Machine-learning estimates:

With ML-r²SCAN, we obtain for Ti₅InGaC₃ (R3m, #160) a T_lum (film thickness 10 nm) of 25 %.